Estimates from a network trained on simulations for known or invented materials (not first-principles results)

ML-r2SCAN+U run on cubic In2Pt2O7 [Fd-3m, no. 227], T/K = 300 finished: isotope-pure lattice thermal conductivity (LTC) = 15.9 W m-1 K-1
ML-r2SCAN meta-GGA run on monoclinic Mg2VO7P [Cm, no. 8], T/K = 300 finished: isotope-pure lattice thermal conductivity (LTC) = 3.12 W m-1 K-1
ML-r2SCAN+rVV10 run on tetragonal AuBS2 [I-42d, no. 122], temperature: 300 finished: isotope-pure κ_ph at T = 300 K, averaged over directions (BTE, r2SCAN) = 1.57 W m-1 K-1
ML-r2SCAN+rVV10 run on Mg4ZnO5 [C2/m] finished: isotope-pure κ_ph at T = 300 K, averaged over directions (BTE, r2SCAN) = 18.6 W m-1 K-1
ML-r2SCAN meta-GGA run on monoclinic Ag2Al2Dy2Ge3O13 [C2/m, no. 12], T/K = 300 finished: isotope-pure lattice thermal conductivity (LTC) = 2.39 W m-1 K-1
ML-r2SCAN meta-GGA run on CrGePI4Br7 [P1] finished: isotope-pure κ_ph at T = 300 K, averaged over directions (BTE, r2SCAN) = 0.296 W m-1 K-1
ML-r2SCAN meta-GGA run on monoclinic Mo2Nb2O11 [Cm, no. 8], T/K = 300 finished: isotope-pure lattice thermal conductivity (LTC) = 3.4 W m-1 K-1
ML-r2SCAN meta-GGA run on monoclinic Cd2CrHf4SrO14 [C2/c, no. 15], T/K = 300 finished: isotope-pure lattice thermal conductivity (LTC) = 1.84 W m-1 K-1
ML-r2SCAN+rVV10 run on monoclinic NbO2Br2 [C2/m, no. 12], T/K = 300 finished: isotope-pure lattice thermal conductivity (LTC) = 6.0 W m-1 K-1
ML-r2SCAN meta-GGA run on tetragonal LiFrPo [P4/nmm, no. 129], T/K = 300 finished: isotope-pure lattice thermal conductivity (LTC) = 1.20 W m-1 K-1
ML-r2SCAN meta-GGA run on orthorhombic strontium tellurate [Pbcn, no. 60], T/K = 300 finished: isotope-pure lattice thermal conductivity (LTC) = 3.04 W m-1 K-1
ML-r2SCAN meta-GGA run on tetragonal Sn8Be7MnSb16 [I-4, no. 82], T/K = 300 finished: isotope-pure lattice thermal conductivity (LTC) = 13.3 W m-1 K-1